Surrogate-model predictions

compound  method  remark  work of separation [J/m²]
osmium diboride (210) (ruthenium diboride structure)/titanium (0001) interface  estimated r²SCAN+rVV10  this method has passed no lab check, and failed one on pairs that react  5.1
monoclinic Ni3Sn4 (100)/tungsten (111) (Im-3m) stack  estimated r²SCAN+rVV10  -  4.46
Fdd2 Sr3As4(110) on Pmn21 AgCu2PS4(010)  estimated r²SCAN+rVV10  -  0.68
rhombohedral nickel carbide (01-12)/cubic tantalum (110) stack  estimated r²SCAN+rVV10  -  4.91
cubic thorium (100)/cubic lithium (110) stack  estimated r²SCAN+rVV10  -  1.31
tetragonal Zr5Te4 (110)/trigonal BaMg2Bi2 (10-11) stack  estimated r²SCAN+rVV10  this method failed a lab check: work of separation  0.65
cubic trinickel silicide (100)/orthorhombic magnesium orthosilicate (010) stack  estimated r²SCAN+rVV10  this method failed a lab check: work of separation  1.51
P-6m2 TaN(11-20) on I4/mcm Ta2Si(112)  estimated r²SCAN+rVV10  -  5.16
SrVO3 (110) (cubic perovskite structure)/antimony (0001) interface  estimated r²SCAN+rVV10  this method has passed no lab check, and failed one on pairs that react  0.37
orthorhombic tantalum monoboride (111)/tetragonal titanium aluminide (101) stack  estimated r²SCAN+rVV10  -  4.14
hexagonal Zr5Al3C (10-10)/tetragonal Y2BiO2 (001) stack  estimated r²SCAN+rVV10  -  2.23
cobalt disilicide (110) (fluorite structure)/cadmium (0001) interface  estimated r²SCAN+rVV10  this method has passed no lab check, and failed one on pairs that react  1.68
R-3m LiRhO2(10-14) on P-31m BaSb2O6(11-20)  estimated r²SCAN+rVV10  -  2.06
Fm-3m HfC(100) on Pbcn Rh2O3(100)  estimated r²SCAN+rVV10  this method failed a lab check: work of separation  2.53
hexagonal strontium (0001)/cubic LuIr2 (110) stack  estimated r²SCAN+rVV10  -  2.71
cubic LaRh2 (110)/hexagonal Nb3S4 (10-10) stack  estimated r²SCAN+rVV10  -  2.31